Machine-learning estimates, not calculations

formula  space group  system  theory  remark  result
CaF2  Fm-3m  F-W pair (F_i–W_Ca)  surrogate HSE  shallow levels aren't counted  transition level below conduction band (+1/0) 3.57 eV
CuAu-type In0.5Ga0.5As  -  Te-Ca pair (Te_As–Ca_In), an ordered alloy  surrogate HSE  -  binding energy (positive if they attract) (between neutral defects) 1.04 eV
3C-SiC  -  interstitial S (S_i) diffusion, +1 charge state  estimated r²SCAN  -  migration barrier 1.86 eV
Sc2O3  Ia-3  Li migration by the vacancy mechanism, bixbyite, on Sc's site, paired with a vacancy of Sc, charge -5  estimated HSE  -  migration barrier 1.83 eV
rutile GeO2  -  Zr-F pair (Zr_Ge–F_O)  surrogate HSE  -  binding energy (positive if they attract) (between neutral defects) 0.17 eV
θ-Al2O3  C2/m  vacancy-P pair (V_Al–P_O)  surrogate HSE  shallow levels aren't counted  transition level above valence band (+3/+2) 1.44 eV
InGaZnO4  P2/m  B on Zn's site next to Re on In's site, an ordered alloy  estimated HSE  shallow levels aren't counted  transition level above valence band (+3/+2) 2 eV
tetragonal SnO  -  interstitial vanadium diffusion, +2 charge state  ML-estimated r²SCAN  -  migration barrier 0.92 eV
2H-MoS2  -  N-In pair (N_i–In_Mo)  estimated HSE  shallow levels aren't counted  transition level above valence band (-1/-2) 1.4 eV
c-BN  -  Sc-O pair (Sc_B–O_N)  ML-predicted HSE  shallow levels aren't counted  transition level above valence band (0/-1) 4.87 eV
sinoite (Si2N2O)  -  C-As pair (C_N–As_Si)  estimated HSE  shallow levels aren't counted  transition level above valence band (+1/0) 1.18 eV
HfSiO4  I4_1/amd  vacancy-Be pair (V_O–Be_Si)  ML-HSE  -  binding energy (positive if they attract) (between neutral defects) 7.04 eV
ceria (CeO2)  -  Se-P pair (Se_O–P_Ce)  ML-predicted HSE  -  binding energy (positive if they attract) (P_Ce(+1) + Se_O(+4) → P_Ce–Se_O(+5)) 1.44 eV
GaP  -  Co-C pair (Co_i–C_P)  estimated HSE  -  binding energy (positive if they attract) (C_P(-1) + Co_i(0) → C_P–Co_i(-1)) 0.34 eV
MgO  Fm-3m  Li on Mg's site next to N on O's site  ML-estimated HSE  shallow levels aren't counted  transition level above valence band (+4/+3) 0.1 eV
cubic diamond (C)  -  Na-Ca pair (Na_i–Ca_C)  estimated HSE  shallow levels aren't counted  transition level above valence band (+1/0) 1.68 eV
Ge  -  complex of the vanadium interstitial and Ga on a lattice site  estimated HSE  -  binding energy (positive if they attract) (Ga_Ge(-1) + vanadium_i(+1) → Ga_Ge–vanadium_i(0)) 0.52 eV
wurtzite GaN  P63mc  Cl on N's site next to La on Ga's site  ML-HSE  shallow levels aren't counted  transition level above valence band (+2/0) 3.03 eV
bixbyite In2O3  Ia-3  S on O's site next to Sc on In's site  surrogate HSE  shallow levels aren't counted  transition level below conduction band (+4/+2) 1.7 eV
HfZrO4  Pc  Ba on Zr's site next to interstitial N, an ordered alloy  ML-estimated HSE  shallow levels aren't counted  transition level above valence band (+3/+1) 1.27 eV
ZnO  -  Li-Hf pair (Li_i–Hf_Zn)  surrogate HSE  -  binding energy (positive if they attract) (Fermi level at mid-gap) -0.93 eV
rutile TiO2  P42/mnm  Cl on O's site next to Cl on O's site  surrogate HSE  -  binding energy (positive if they attract) (between neutral defects) 0.03 eV
m-HfO2  -  N-Li pair (N_i–Li_i)  ML-predicted HSE  -  binding energy (positive if they attract) (Li_i(+1) + N_i(-3) → Li_i–N_i(-2)) 1.29 eV
monoclinic Ga2O3  -  K-Mo pair (K_i–Mo_Ga)  surrogate HSE  -  binding energy (positive if they attract) (Mo_Ga(+2) + K_i(+1) → Mo_Ga–K_i(+3)) -0.69 eV
zinc-blende SiGe  F-43m  Sb on Si's site next to interstitial Fe, an ordered alloy  estimated HSE  shallow levels aren't counted  transition level above valence band (+2/+1) 0.16 eV
ZrSiO4  I41/amd  W on Zr's site next to interstitial F  ML-estimated HSE  -  binding energy (positive if they attract) (Fermi level at the valence band's top) -0.65 eV
GaAs  -  Ti-As pair (Ti_Ga–As_Ga)  ML-predicted HSE  -  binding energy (positive if they attract) (between neutral defects) 0.21 eV
AlN  -  Co-Sc pair (Co_i–Sc_Al)  ML-HSE  shallow levels aren't counted  transition level above valence band (+2/+1) 1.59 eV
hexagonal La2O3  P-3m1  C on La's site next to F on O's site  ML-estimated HSE  -  binding energy (positive if they attract) (C_La(+2) + F_O(+1) → C_La–F_O(+3)) 0.32 eV
rhombohedral LiTaO3  -  interstitial Ru (Ru_i) diffusion, +2 charge state  ML-r²SCAN  -  migration barrier 2.2 eV
2H-WS2  P6_3/mmc  P-Na pair (P_W–Na_W)  surrogate HSE  -  binding energy (positive if they attract) (Na_W(-2) + P_W(-1) → Na_W–P_W(-3)) 0.01 eV
Si  -  Cr-As pair (Cr_i–As_Si)  surrogate HSE  shallow levels aren't counted  transition level above valence band (+2/+1) 0.61 eV